Surrogate-model predictions

ML-predicted HSE06 run on LaAlO3 (R-3c), Bi migration by the interstitial mechanism, rhombohedral, charge +1 finished: migration barrier = 1.16 eV